The numbers that follow are not calculations or measurements: all are machine-learned estimates of what the specified method would give. Some random noise has been added.

With the surrogate r2SCAN functional, the best-site segregation energy for the amorphous Y0.6B0.4O1.5/Si(001) heterointerface hosting Bi at a site normally held by Si (remark: an idealized interface; a learned potential made the glass) works out to -0.3 eV.
Checked the surrogate r2SCAN segregation energy for the Se-on-Si substitution at the interface between Ti and Si(001) (remark: an idealized interface) and got -2.4 eV.
Going by surrogate HSE06, the neutral binding energy (referenced to the two isolated neutral defects, positive if pairing is favoured) for zircon, ZrSiO4 with the Cr interstitial sitting right next to the Br-on-O substitution should be about -1.0 eV.
The value we adopt for the surrogate r2SCAN segregation energy (negative when the best interface site is more stable than a site inside the semiconductor) of substitutional Be on the Si site placed at the Sc (hcp)-on-SiGe(110) interface (remark: an idealized interface) is -0.7 eV.
This section concerns the Li_Zn substitutional defect immediately neighbouring vanadium at an interstitial site in wurtzite ZnO (remark: all defects neutral), whose binding energy in surrogate HSE06 is about 4.8 eV.
System: the Fe interstitial as a nearest neighbour of B at a site normally held by Ge in SiGe (F-43m); functional: surrogate HSE06; pair binding strength (energy by which the neutral pair lies below its separate neutral constituents): 1.4 eV.
With the surrogate HSE06 functional, the pairwise binding energy for Te at a site normally held by Ge directly beside the Se-on-Ge substitution in Ge (Fd-3m) (remark: all defects neutral) works out to about 1.5 eV.
The surrogate r2SCAN result for the energy of segregation (dopant at the optimal interface site minus dopant in the semiconductor) of one H atom in an interstitial position at the boundary between Si(110) and a film of CaSi (remark: an idealized interface) is -1.43 eV.
Checked the surrogate HSE06 binding energy (neutral pair relative to its separate neutral parts, positive if bound) for the Na_Si substitutional defect with interstitial Hf as its nearest neighbour in Si (Fd-3m) and got about 2.82 eV.
The surrogate HSE06 pair dissociation energy (energy needed to split the neutral pair into isolated neutral defects) for a complex of a monovacancy and one Fe atom in place of a host Ge atom at nearest-neighbour separation in germanium is about 1.34 eV.
If you need the binding energy (drop in energy from two distant neutral defects to one neutral pair) for the nearest-neighbour pair of Sb on the Si sublattice and Co at a site normally held by Ge in SiGe, surrogate HSE06 gives 2.0 eV.
For the defect in silicon made by adding an interstitial Pt atom to the vacancy-centred Mg3V cluster (remark: all defects neutral), we find the surrogate HSE06 interstitial trapping energy to be about 2.9 eV.
Estimated segregation energy (best interface site versus semiconductor bulk, negative values favour pile-up) for interstitial C at the boundary between Si(001) and a film of amorphous Zr0.6Tm0.4O1.54N0.17 (remark: an idealized interface; a learned potential made the glass) (surrogate r2SCAN): -3.2 eV.
